(HXe)(BO) [R3m] / ML-r2SCAN (remark: without LO-TO splitting) / top zone-centre optical mode 3061 1/cm
Ca2 Ge1 O8 Ti2 [C2/m] / ML-r2SCAN (remark: without LO-TO splitting) / top zone-centre optical mode 728 1/cm
As2 Ba1 Sr1 Zn1 [Cmc2<sub>1</sub>] / ML-r2SCAN+rVV10 (remark: without LO-TO splitting) / top zone-centre optical mode 206 1/cm
Ba2 F2 Se3 Sn1 [Pnma] / ML-r2SCAN+rVV10 (remark: without LO-TO splitting) / top zone-centre optical mode 321 1/cm
Li2 Nb2 O7 Sr1 [I4/mmm] / ML-r2SCAN (remark: without LO-TO splitting) / top zone-centre optical mode 805 1/cm
Fe1 Ga4 Na1 O8 [Pm] / ML-r2SCAN+U (remark: without LO-TO splitting) / top zone-centre optical mode 763 1/cm
Cu2 Hg1 Mn1 Se4 [I-42m] / ML-r2SCAN (remark: without LO-TO splitting) / top zone-centre optical mode 241 1/cm
BaRaSeO5 [P-1] / ML-r2SCAN (remark: without LO-TO splitting) / top zone-centre optical mode 821 1/cm
Na4 Np3 Pu1 S8 [R-3m] / ML-r2SCAN (remark: without LO-TO splitting) / top zone-centre optical mode 280 1/cm
K1 Ni1 O4 Sb1 [Cm] / ML-r2SCAN+U (remark: without LO-TO splitting) / top zone-centre optical mode 694 1/cm
B6 Be1 Na2 O11 [C2/c] / ML-r2SCAN (remark: without LO-TO splitting) / top zone-centre optical mode 1521 1/cm
BaRh2O4 [Fd-3m] / ML-r2SCAN (remark: without LO-TO splitting) / top zone-centre optical mode 598 1/cm